Estimates for ideal, clean interfaces

[estimated r2SCAN+rVV10] P42/mnm CrO2(110) on I4/mmm Bi2O2Se(101) (remark: this method failed a lab check: work of separation): work of separation = 0.8 J/m²
[estimated r2SCAN+rVV10] Cu3Au(111) on V2C(110) (ζ-Fe2N structure) (remark: this method has passed no lab check, and failed one on pairs that react): work of separation = 3.3 J/m²
[estimated r2SCAN+rVV10] RuP2(010) (Pnnm) deposited on CsAgO(101) (I4/m): work of separation = 0.5 J/m²
[estimated r2SCAN+rVV10] HoTl(100) (Pm-3m) deposited on ZnP2(001) (P4_32_12) (remark: this method failed a lab check: work of separation): work of separation = 2.2 J/m²
[estimated r2SCAN+rVV10] Fm-3m VH2(111) on F-43m BN(110) (remark: this method failed a lab check: work of separation): work of separation = 1.4 J/m²
[estimated r2SCAN+rVV10] HoRh(110) (Pm-3m) deposited on ZrSiO4(110) (I4_1/amd) (remark: this method failed a lab check: work of separation): work of separation = 1.5 J/m²
[estimated r2SCAN+rVV10] ZrRh3(100) (Pm-3m) deposited on CaAg(001) (Cmcm): work of separation = 3 J/m²
[estimated r2SCAN+rVV10] P-3m1 Co2AlSi2(01-11) on P63/mmc Er(0001): work of separation = 3.4 J/m²
[estimated r2SCAN+rVV10] NiAs(10-10) (P6_3/mmc) deposited on ZrSi2(001) (Cmcm): work of separation = 1.8 J/m²
[estimated r2SCAN+rVV10] Cmcm CaSO4(001) on Fm-3m HfO2(111): work of separation = 0.8 J/m²
[estimated r2SCAN+rVV10] CuSbS2(001) (Pnma) deposited on OsAs2(010) (Pnnm): work of separation = 0.9 J/m²
[estimated r2SCAN+rVV10] TiCoSb(110) (F-43m) deposited on CuGaO2(11-20) (R-3m): work of separation = 1.6 J/m²